These calculated values have been blurred a little, so none is exact.

The entry for F on O's site next to a vacancy of Sn in α-SnO (P4/nmm) records the approximate r2SCAN meta-GGA E_rel (lowest found at r = 4.24 Å, q = -1, zero at the nearest pair) as 0.6 eV.
Applied to the Mg-C pair (MgZr–CO) in monoclinic ZrO2 (#14), approximate r2SCAN meta-GGA gives the E_rel (lowest found at r = 4.4 Å, q = -4, zero at the nearest pair) as -0.87 eV.
Within approximate r2SCAN meta-GGA, the E_rel (lowest found at r = 4.76 Å, q = -4, zero at the nearest pair) for Zn on Sn's site next to Zn on Sn's site in rutile SnO2 (P42/mnm) (remark: Zn_Sn–Zn_Sn(-4) may not be converged) comes to -0.70 eV.
This section concerns Sb on Ge's site next to a vacancy of O in rutile GeO2 (P42/mnm), whose E_rel (lowest found at r = 3.93 Å, q = +3, zero at the nearest pair) in approximate r2SCAN meta-GGA is -1.1 eV.
We report the approximate r2SCAN meta-GGA E_rel (lowest found at r = 4.48 Å, q = 0, zero at the nearest pair) for F on O's site next to N on O's site in cubic Sc2O3 (Ia-3) as about -0.07 eV.
The table lists the approximate r2SCAN meta-GGA E_rel (lowest found at r = 4.0 Å, q = -1, zero at the nearest pair) for an yttrium–oxygen divacancy (VY–VO) in cubic Y2O3 as 1.48 eV.
Approximate r2SCAN meta-GGA | the vacancy-O pair (VAl–ON) in Al1 N1 | E_rel (lowest found at r = 3.64 Å, q = -2, zero at the nearest pair) | about 1.4 eV
System: Be on C's site next to N on C's site in C (Fd-3m); functional: approximate r2SCAN meta-GGA; E_rel (lowest found at r = 3.56 Å, q = -1, zero at the nearest pair): 3.08 eV.
Note that the approximate r2SCAN meta-GGA E_rel (lowest found at r = 5.92 Å, q = +2, zero at the nearest pair) for the S-S pair (SAs–SAs) in CuAu-I ordered In0.5Ga0.5As (modeled as an ordered alloy) is about 0.0 eV.
Approximate r2SCAN meta-GGA | the Ga-F pair (GaSn–FO) in rutile SnO2 | E_rel (lowest found at r = 3.61 Å, q = 0, zero at the nearest pair) | 0.35 eV
In the approximate r2SCAN meta-GGA description of the Ti-N pair (TiSi–NC) in 4H-SiC (#186), the E_rel (lowest found at r = 3.61 Å, q = +1, zero at the nearest pair) is about 0.6 eV.
For the Sn-C pair (SnHf–CO) in monoclinic HfO2 (#14), approximate r2SCAN meta-GGA gives the E_rel (lowest found at r = 4.36 Å, q = -2, zero at the nearest pair) as 1.07 eV.
With exchange and correlation described by approximate r2SCAN meta-GGA, the E_rel (lowest found at r = 4.61 Å, q = 0, zero at the nearest pair) for the Re-N pair (ReMo–NS) in 2H-MoS2 (#194) is 0.10 eV.
Density functional theory with approximate r2SCAN meta-GGA puts the E_rel (lowest found at r = 4.57 Å, q = 0, zero at the nearest pair) for the N-Al pair (NO–AlZn) in O1 Zn1 at 0.3 eV.
Next is Mg on Ga's site next to N on P's site in zinc-blende GaP (F-43m), where approximate r2SCAN meta-GGA puts the E_rel (lowest found at r = 4.52 Å, q = -1, zero at the nearest pair) at about 0.9 eV.
